At the ML-r²SCAN level, Ca2ZrSiN4 [#29] shows a ρ of 3.79 g/cm^3.
At the ML-r²SCAN level, Ti5AgGa3 [#193] shows a ρ of 6.32 g/cm^3.
According to ML-r²SCAN, Sc3MoMn8 [#1] has a ρ of 5.82 g/cm^3.
According to ML-r²SCAN, CoBi4Pd2Rh3 [#87] has a ρ of 12.1 g/cm^3.